Machine-learning estimates, not calculations

Formula; Functional; Remark; Work of separation [J/m²]
R-3 Pd20Te7(11-20) on Pm-3m MgAg(110); ML-r2SCAN+rVV10; -; 2.29
Pnma Sb2S3(100) on F-43m AlAs(110); ML-r2SCAN+rVV10; -; 0.45
film of hafnium oxide (001) [P4₂/nmc] on barium titanate (100) [Amm2]; ML-r2SCAN+rVV10; -; 1.66
film of lanthanum oxide (011̄1) [P3̄m1] on strontium fluoride (111) [Fm3̄m]; ML-r2SCAN+rVV10; -; 0.87
film of Mg₂NF (101) [I4₁/amd] on Sr₂PdO₃ (001) [Immm]; ML-r2SCAN+rVV10; -; 0.77
I-42d AgAlTe2(103) on P-4m2 InGaSb2(100) [zincblende (110)]; ML-r2SCAN+rVV10; -; 0.6
film of Nb₃B₄ (001) [Immm] on bismuth oxyselenide (101) [I4/mmm]; ML-r2SCAN+rVV10; this method failed a lab check: work of separation; 2.9
film of potassium (100) [Im3̄m] on YPt₃ (100) [Pm3̄m]; ML-r2SCAN+rVV10; -; 1.75